Predictions of a model fitted to DFT for materials that may not exist (not simulated directly)

BeTe (beryllium telluride) (space group P4_2/mnm, No. 136), (1 1 0) facet by ML-DFT (r2SCAN) => direction-averaged surface stress (tensile positive) 0.32 N/m
InAl (space group Pm-3m), (110) surface by ML-DFT (r2SCAN) => direction-averaged surface stress (tensile positive) 1.31 N/m
TaNiMg (space group Pnma), (001) surface by ML-DFT (r2SCAN) => direction-averaged surface stress (tensile positive) 1.56 N/m
Ag2SiO3 (space group P2_12_12_1, No. 19), (0 1 0) facet by ML-DFT (r2SCAN) => direction-averaged surface stress (tensile positive) -0.12 N/m
HfGa2Si2Mo (space group R3m, No. 160), (0001) facet by ML-DFT (r2SCAN) => direction-averaged surface stress (tensile positive) 1.39 N/m
SrV2SiO8 (space group P2_1/m, No. 11), (1 1 0) facet by ML-DFT (r2SCAN) => direction-averaged surface stress (tensile positive) 0.71 N/m
La2WS7 (lanthanum tungsten sulfide) (space group P2_1/m, No. 11), (2 1 0) facet by ML-DFT (r2SCAN) => direction-averaged surface stress (tensile positive) 0.33 N/m
ordered Zn0.75Mg0.25S (space group I-42m, No. 121), (1 0 2) facet by ML-DFT (r2SCAN) => direction-averaged surface stress (tensile positive) 0.13 N/m
Zr-Ni-Ir compound ZrNiIr (space group Imma, No. 74), (1 1 0) facet by ML-DFT (r2SCAN) => direction-averaged surface stress (tensile positive) 1.89 N/m
Ca2AlNi3Rh (space group P4/mmm), (201) surface by ML-DFT (r2SCAN) => direction-averaged surface stress (tensile positive) 1.14 N/m
AuAlSi2 (space group R-3m), (11-20) surface by ML-DFT (r2SCAN) => direction-averaged surface stress (tensile positive) 0.70 N/m
YTe (yttrium telluride) (space group Fm-3m, No. 225), (1 1 0) facet by ML-r²SCAN+rVV10 => direction-averaged surface stress (tensile positive) 1.25 N/m
InAlSe3 (space group Cm), (010) surface by ML-r²SCAN+rVV10 => direction-averaged surface stress (tensile positive) 0.17 N/m
ZrTiBi (space group P4/nmm), (001) surface by ML-r²SCAN+rVV10 => direction-averaged surface stress (tensile positive) -0.03 N/m
ZnHfWO6 (zinc hafnium tungsten oxide) (space group P-42_1m, No. 113), (1 0 3) facet by ML-DFT (r2SCAN) => direction-averaged surface stress (tensile positive) 0.41 N/m
V5S6 (vanadium sulfide) (space group P6_322, No. 182), (11-20) facet by ML-DFT (r2SCAN) => direction-averaged surface stress (tensile positive) 0.19 N/m
ordered Sc2Te0.5S2.5 (space group C2/m, No. 12), (2 0 1) facet by ML-DFT (r2SCAN) => direction-averaged surface stress (tensile positive) 0.47 N/m
CeScGe (space group I4/mmm), (631) surface by ML-DFT (r2SCAN) => direction-averaged surface stress (tensile positive) 0.84 N/m
Pb2Ti3S8 (lead titanium sulfide) (space group P2_1, No. 4), (1 1 0) facet by ML-r²SCAN+rVV10 => direction-averaged surface stress (tensile positive) 0.24 N/m
Sr3GeP3 (space group P2_1/c, No. 14), (1 0 0) facet by ML-r²SCAN+rVV10 => direction-averaged surface stress (tensile positive) 0.66 N/m
BaYFe4O7 (barium yttrium iron oxide) (space group P2_1, No. 4), (1 1 -1) facet by ML-DFT (r2SCAN) => direction-averaged surface stress (tensile positive) 0.32 N/m
Tc-Rh compound TcRh3 (space group P6_3/mmc, No. 194), (11-20) facet by ML-DFT (r2SCAN) => direction-averaged surface stress (tensile positive) 2.87 N/m
Al2SbP (space group I-42d), (110) surface by ML-DFT (r2SCAN) => direction-averaged surface stress (tensile positive) 0.60 N/m
Y-Zn-Sn compound Y2Zn2Sn (space group P4/mbm, No. 127), (1 0 0) facet by ML-DFT (r2SCAN) => direction-averaged surface stress (tensile positive) 0.88 N/m
Mn2V2O7 (manganese vanadium oxide) (space group C2/m, No. 12), (1 1 0) facet by ML-r²SCAN+U => direction-averaged surface stress (tensile positive) 1.75 N/m
V-Au compound VAu2 (space group C2/m, No. 12), (2 0 -1) facet by ML-DFT (r2SCAN) => direction-averaged surface stress (tensile positive) 1.71 N/m
chalcopyrite CuBTe2, (1 0 2) facet by ML-DFT (r2SCAN) => direction-averaged surface stress (tensile positive) 0.40 N/m
CaNi (space group Cmcm), (010) surface by ML-DFT (r2SCAN) => direction-averaged surface stress (tensile positive) 1.06 N/m
Ga4SbAs2N (space group Pmmn, No. 59), (0 0 1) facet by ML-r²SCAN+rVV10 => direction-averaged surface stress (tensile positive) 0.85 N/m
Ce3InN (cerium indium nitride) (space group Pm-3m, No. 221), (2 1 1) facet by ML-DFT (r2SCAN) => direction-averaged surface stress (tensile positive) 0.82 N/m
CaYPt4O8 (calcium yttrium platinum oxide) (space group P-1, No. 2), (0 2 -1) facet by ML-r²SCAN+U => direction-averaged surface stress (tensile positive) 1.59 N/m
LaCu6Ti8O24 (lanthanum copper titanium oxide) (space group Ama2, No. 40), (1 1 0) facet by ML-DFT (r2SCAN) => direction-averaged surface stress (tensile positive) 1.65 N/m